Machine-learning estimates, not calculations

surrogate HSE run on wurtzite GaN, vacancy–Ta defect pair (V_Ga–Ta_Ga) (remark: shallow levels aren't counted) finished: double donor level (+2/+1) below Ec = 2.86 eV
ML-estimated HSE run on GaInO4Zn (space group #10), P–Ba defect pair (P_O–Ba_Ga), an ordered alloy finished: binding energy for Ba_Ga^{-1} + P_O^{0} ⇌ (Ba_Ga–P_O)^{-1} (energy released on pairing) = 0.24 eV
ML-predicted HSE run on monoclinic O2Zr (space group #14), N–K defect pair (N_i–K_i) finished: binding energy for K_i^{+1} + N_i^{-1} ⇌ (K_i–N_i)^{0} (energy released on pairing) = 0.61 eV
ML-estimated HSE run on cuprite Cu2O, C–In defect pair (C_i–In_Cu) (remark: shallow levels aren't counted) finished: double donor level (+2/+1) above Ev = 0.18 eV
ML-r²SCAN run on SiC (space group F-43m), Cr migration by the interstitial mechanism, 3C, charge 0 finished: migration barrier = 3.05 eV
ML-estimated HSE run on BeO (space group P63mc), Sb migration by the interstitial mechanism, wurtzite, charge +5 finished: migration barrier = 4.03 eV
estimated HSE run on m-HfO2, Cu–F defect pair (Cu_i–F_O) finished: binding energy for EF = Ev + Eg/2 (energy released on pairing) = -0.09 eV
ML-HSE run on CdTe (space group #216), N hopping between interstitial positions, zinc-blende, -1 charge state finished: migration barrier = 1.03 eV